Machine-learning estimates, not calculations

ML-predicted r2SCAN predicts that B atom at an interstitial site, q = -1 in GeO2 (rutile) has a diffusion barrier of 1.65 eV.
ML-estimated r2SCAN gives interstitial Mn diffusion in BAs in F-43m (zinc-blende, charge 0) a hopping barrier for long-range diffusion of 1.85 eV.
estimated r2SCAN gives vacancy-mediated Zn diffusion in TiO2 in I41/amd (anatase, on Ti's site, paired with a vacancy of Ti, charge -6) a migration enthalpy of 2.05 eV.
surrogate HSE06 predicts that the Sr_Al-V_Al pair with charge -4 in zinc-blende AlAs has an energy barrier for diffusion (excluding formation) of 2.3 eV.
ML-predicted r2SCAN gives the N_Si-V_Si pair, q = +2 in Si in Fd-3m (diamond-cubic) a migration barrier of 2.79 eV.
ML-estimated r2SCAN predicts that La on Ti moving with a neighbouring V_Ti in Ti (hcp) has a diffusion barrier of 0.96 eV.
ML-estimated r2SCAN gives Br on O moving with a neighbouring V_O in charge state -1 in bixbyite Sc2O3 a rate-limiting migration barrier of 3.27 eV.
surrogate r2SCAN predicts that diffusing Cr interstitials carrying total charge +1 in ZnTe in F-43m (zinc-blende) has a rate-limiting migration barrier of 0.55 eV.
ML-estimated r2SCAN predicts that Si_i in charge state +2 in LiTaO3 in R3c (rhombohedral) has an activation energy for migration of 1.58 eV.
surrogate r2SCAN gives the Nb_Pt–V_Pt complex in Pt (fcc) a migration barrier of 1.4 eV.
surrogate r2SCAN predicts that substitutional Si on the O sublattice diffusing with a O vacancy, q = 0 in Al2O3 in R-3c (corundum) has a migration barrier of 3.36 eV.
ML-predicted r2SCAN gives N_P with a neighbouring V_P in charge state -1 in zinc-blende GaP a migration enthalpy of 2.83 eV.